Surrogate-model predictions:

[ML-r²SCAN+rVV10] cobalt (0001) contact to hafnium disulfide monolayer: rigid work of separation = 1.17 J m-2
[ML-r²SCAN+rVV10] osmium (0001) contact to phosphorene monolayer: rigid work of separation = 3.72 J m-2
[ML-r²SCAN+rVV10] ruthenium (0001) contact to tungsten disulfide monolayer: rigid work of separation = 1.48 J m-2
[ML-r²SCAN+rVV10] graphite contact to tin monoxide monolayer: rigid work of separation = 0.22 J m-2
[ML-r²SCAN+rVV10] niobium carbide (100) contact to zirconium disulfide monolayer: rigid work of separation = 1.06 J m-2
[ML-r²SCAN+rVV10] monolayer α-In2Se3 (tetrahedral In down) on TaS2: rigid work of separation = 0.25 J m-2
[ML-r²SCAN+rVV10] copper (100) contact to MoSi₂N₄ monolayer: rigid work of separation = 0.50 J m-2
[ML-r²SCAN+rVV10] monolayer GaTe on Sb(0001): rigid work of separation = 0.21 J m-2
[ML-r²SCAN+rVV10] gallium (010) contact to bismuth selenide monolayer: rigid work of separation = 1.00 J m-2
[ML-r²SCAN+rVV10] monolayer PdSe2 on PdBi2: rigid work of separation = 0.44 J m-2
[ML-r²SCAN+rVV10] platinum (100) contact to MoSi₂N₄ monolayer: rigid work of separation = 0.58 J m-2
[ML-r²SCAN+rVV10] monolayer GaTe on VSe2: rigid work of separation = 0.26 J m-2
[ML-r²SCAN+rVV10] nickel (111) contact to tin selenide monolayer: rigid work of separation = 1.70 J m-2
[ML-r²SCAN+rVV10] tin (101) contact to gallium selenide monolayer: rigid work of separation = 0.28 J m-2
[ML-r²SCAN+rVV10] iridium ditelluride contact to palladium disulfide monolayer: rigid work of separation = 0.31 J m-2
[ML-r²SCAN+rVV10] gold (111) contact to molybdenum ditelluride monolayer: rigid work of separation = 0.77 J m-2